Learned estimates of DFT results for possibly hypothetical materials:

ML-r2SCANh run on Mg2HgCdS4 (magnesium mercury cadmium sulfide) [I-42m] (remark: without LO-TO splitting) finished: highest phonon wavenumber at q = 0 (without LO–TO splitting) = 344 cm^-1
ML-HSE06 + spin-orbit coupling run on Hg0.5Zn0.5S/GaAs on GaAs(001) (remark: this method failed a lab check) finished: conduction band discontinuity ΔEc (positive if higher in GaAs) = 0.73 eV
ML-DFT (r2SCAN) run on DyCo5Ti [P4/mmm] finished: incompressibility = 131 GPa
ML-DFT (r2SCAN) run on YZn11Au [C2/m] finished: ωp = 5.60 eV